Approximate values from a learned model for materials that may not exist (not calculations):

Q: What does ML-r2SCAN+rVV10 give for Sn2As2Se5 (space group P-3m1)?
A: The splitting between the lowest and second-lowest conduction bands is 0.28 eV.

Task: estimate the ML-r2SCAN+rVV10 result for C13H19Br2NO (space group P-1).
Answer: splitting between the lowest and second-lowest conduction bands 0.09 eV